# ML estimates (not calculations)

[ML-HSE] NiGdPO4 in P4122: estimated band gap = 3.22 eV
[ML-HSE] Tl3InAt4 in I4/mmm: estimated band gap = 1.37 eV